AgGa3P2Te2 in P-1
functional: ML-HSEsol
high-frequency dielectric constant: 10